This document contains no calculations or measurements, only machine-learned estimates of what each named method would give. Some random noise has been added.

Using ML-r2SCAN, we find that the segregation energy (best interface site versus semiconductor bulk, negative values favour pile-up) for a substitutional Bi atom in the interfacial region of W/SiGe(100) (remark: an idealized interface) is -0.4 eV.
Next is a single Al atom replacing Ge placed at the Ru (hcp)-on-Ge(110) interface (remark: an idealized interface), where ML-r2SCAN puts the dopant segregation energy (positive if the dopant prefers the semiconductor interior to every interface site) at about -1.38 eV.
The ML-r2SCAN value of the segregation energy (negative when the best interface site is more stable than a site inside the semiconductor) for Pd at an interstitial site at the Ge(100) face beneath a layer of Ru (hcp) (remark: an idealized interface) is -1.8 eV.
Based on ML-r2SCAN, the segregation energy (dopant energy at the best interface site minus that inside the semiconductor) for a substitutional B atom at the Si(111) face beneath a layer of CoSi2 (remark: an idealized interface) is estimated at 0.4 eV.
Going by ML-r2SCAN, the segregation energy per atom (most stable interface position minus a position inside the semiconductor) for the Al-on-Si substitution at the junction of Zr5Te4 and Si(100) (remark: an idealized interface) should be about -1.7 eV.
The ML-r2SCAN functional places the best-site segregation energy (interface minus semiconductor interior) for Sn at a site normally held by Si at the Si(100) face beneath a layer of a-Ga0.7La0.3O1.5 (remark: an idealized interface; a learned potential made the glass) at about -0.03 eV.
The table lists the ML-r2SCAN interfacial segregation energy for an extra Cr atom between lattice sites at the junction of Zr5Ge3 and Si(100) (remark: an idealized interface) as -2.26 eV.
Going by ML-r2SCAN, the segregation energy (energy change on moving the dopant from inside the semiconductor to its most stable interface site) for Fe at an interstitial site placed at the BaGe6-on-Si(110) interface (remark: an idealized interface) should be -1.02 eV.
ML-r2SCAN | the Ru interstitial at the interface of V on Si(110) (remark: an idealized interface) | dopant segregation energy (best interface site relative to the semiconductor interior, negative if the interface is preferred) | about -2.8 eV
The value we adopt for the ML-r2SCAN dopant segregation energy (positive if the dopant prefers the semiconductor interior to every interface site) of one Fe atom in an interstitial position in the interfacial region of ScRu/Si(100) (remark: an idealized interface) is -2.16 eV.
When an extra Au atom between lattice sites where a-SiO2 meets Ge(100) (remark: an idealized interface; a learned potential made the glass) is treated with ML-r2SCAN, the interfacial segregation energy (energy at the preferred interface site, taking the semiconductor interior as zero) is -2.1 eV.
This section concerns a substitutional Ga atom at the interface of Si(100) with an overlayer of a-Ga2O3 (remark: an idealized interface; a learned potential made the glass), whose segregation energy per atom (most stable interface position minus a position inside the semiconductor) in ML-r2SCAN is -0.1 eV.
